# Properties predicted by machine learning for known or invented materials

ML-r2SCAN+rVV10 predicts that amorphous 50SiO2·28ZnO·22SrO (remark: a learned potential made the glass) has a density of 3.58 g/cm3.
ML-r2SCAN+rVV10 predicts that a-Hf0.7La0.3O1.415N0.29 (remark: a learned potential made the glass) has a density of 8.48 g/cm3.
ML-r2SCAN+rVV10 predicts that amorphous 51.1SiO2·42.6ZrO2·6.4La2O3 (remark: a learned potential made the glass) has a density of 4.07 g/cm3.
ML-r2SCAN+rVV10 predicts that non-crystalline Hf-Al-O-N (cation ratio Hf:Al = 50:50, N/(N+O) = 0.41) (remark: a learned potential made the glass) has a density of 7.09 g/cm3.
ML-r2SCAN+rVV10 predicts that a-Hf0.8Al0.2O1.289N0.407 (remark: a learned potential made the glass) has a density of 8.84 g/cm3.
ML-r2SCAN+rVV10 predicts that amorphous As81Zr19 oxide (remark: a learned potential made the glass) has a density of 4.21 g/cm3.
ML-r2SCAN+rVV10 predicts that amorphous 62.5ZnO·23.9SiO2·9.1Bi2O3·4.5Ga2O3 (remark: a learned potential made the glass) has a density of 5.54 g/cm3.
ML-r2SCAN+rVV10 gives amorphous Si93Al7 oxynitride with 65% N (remark: a learned potential made the glass) a density of 2.88 g/cm3.
ML-r2SCAN+rVV10 gives amorphous As30Sn31Sb4Te35 (remark: a learned potential made the glass) a density of 5.80 g/cm3.
ML-r2SCAN+rVV10 predicts that a-Ag11As79S10 (remark: a learned potential made the glass) has a density of 5.27 g/cm3.
ML-r2SCAN+rVV10 predicts that a-Ta25S75 (remark: a learned potential made the glass) has a density of 5.11 g/cm3.
ML-r2SCAN+rVV10 gives amorphous Ti71Sr29 oxide (remark: a learned potential made the glass) a density of 4.09 g/cm3.
ML-r2SCAN+rVV10 gives amorphous Sb92Sr8 oxynitride with 20% N (remark: a learned potential made the glass) a density of 5.69 g/cm3.
ML-r2SCAN+rVV10 gives amorphous Hf91Zn5Zr4 oxide (remark: a learned potential made the glass) a density of 9.26 g/cm3.
ML-r2SCAN+rVV10 predicts that a-Sn7Ge15Se78 (remark: a learned potential made the glass) has a density of 4.35 g/cm3.
ML-r2SCAN+rVV10 gives a-Sr0.77Sn0.23O0.59N0.427 (remark: a learned potential made the glass) a density of 4.75 g/cm3.